Estimates from a network trained on simulations for possibly hypothetical materials (not simulated directly):

| Formula | Symmetry | Functional | Remark | Result |
|---|---|---|---|---|
| ZnNiPt2F12 | R-3, no. 148 | ML-r2SCAN+U | - | vibrational contribution to the free energy at 298 K 24 meV atom⁻¹ |
| CrNi9Cu2 | P4/mmm | ML-r2SCAN | - | lowest bulk plasmon energy 9.9 eV |
| CaMn4Al8 | I4/mmm, no. 139 | ML-r2SCAN | - | imaginary dielectric function ε2(633 nm) 19.8 |
| SrPd2(100)/Dy2O3(110) Schottky contact | - | ML-r2SCAN+rVV10 with HSE06 band edges | this method failed a lab check; 4f levels left out | p-type barrier height 3.96 eV |
| Ba4Ga3Si | Pmm2, no. 25 | ML-r2SCAN | - | elastic constant C33 39 GPa |
| BaSrCa2O6 | P-1, no. 2 | ML-r2SCAN | - | predicted change in the smallest direct energy gap per unit volumetric strain -1.99 eV |
| Li7SbF12 | P-1, no. 2 | ML-r2SCAN+U shifted to the HSE06 gap | - | direct optical absorption onset E_onset at 10 μm⁻¹ 8.11 eV |
| NaWO2(AsO4) | P21/c | ML-r2SCAN with spin–orbit coupling | - | coefficient α of the linear-in-k spin splitting in the conduction band 0.0000 eV Å |